Estimates, from a fitted model

Columns: ML-estimated atomic volume [Å³]; ML-estimated total thermal conductivity [W/(m K)]; ML-estimated highest optical phonon frequency [cm⁻¹]; ML-estimated bulk modulus K [GPa]; ML-estimated modulus of rigidity [GPa]
SrZn3CN4 = 13.53, 2.1, 1715, 87, 38.6
Ho4Ti2Se3O7 [I41/amd] = 15.61, 2.4, 654, 115, 53
CrCd3Sr2O8 = 14.50, 1.7, 786, 93, 36.1
La3CoNi = 25.9, 0.8, 192, 42.1, 15.5
ScSb2H5O9 = 9.84, 2.4, 2362, 68, 43.6
KSmAgS3 = 24.6, 1.0, 300, 40.8, 20.8
Sc2Ni12As7 [P-6] = 13.22, 2.6, 308, 161, 60
V3AgO8 = 12.02, 2.0, 980, 92, 33.9
AgZn2GaTe4 = 28.8, 2.2, 206, 44.7, 20.6
K2RbH5C6O7 = 12.40, 1.5, 2934, 20.3, 10.0
Tl3Ce2C4O12F = 14.41, 1.2, 1578, 56, 24.8
CsLiCl3 = 28.1, 0.68, 325, 14.1, 6.1
C6H6IKMoO4 = 13.71, 1.7, 3081, 13.3, 7.2
SmSnAu = 24.0, 2.6, 159, 83, 43.2
In6SnS10 = 22.8, 1.1, 346, 51, 22.1
Gd3TcO7 = 13.16, 1.9, 768, 137, 71
HoPtO = 15.62, 20, 434, 168, 65
Cs2ZnFe(CN)6 = 18.26, 1.5, 2037, 45.7, 18.9
Ag4CdBa3F12 = 16.40, 0.78, 445, 59, 19.7
La3SbCl3 = 30.3, 4.1, 243, 44.6, 21.0
Ca2AlCuI3N2 = 24.1, 1.9, 802, 40.1, 19.7
KAuCl3 = 28.1, 0.79, 331, 16.3, 6.5
Rb2VKSe4 = 33.4, 0.70, 369, 16.6, 6.7
P3ZnO8 = 12.43, 2.5, 1287, 61, 35.1
KSmH2C2SO9 = 12.23, 1.3, 2311, 41.8, 19.0
K2Si3HgS8 = 24.7, 0.8, 615, 23.4, 12.2
TlSb2Cl12Se18O6F12 = 23.0, 0.68, 872, 14.0, 6.6
Ga4Hg11P4Br16 = 30.3, 0.43, 399, 18.6, 8.7
AsH9MgC3Cl2 = 12.58, 1.5, 2896, 11.7, 6.8
Nd4Ag16Pt3 = 19.28, 25, 203, 100, 30.8
Ag2As2H2O7 = 12.35, 1.3, 1831, 48.8, 15.3
LiAg3IrO4 = 12.90, 1.5, 700, 88, 22.2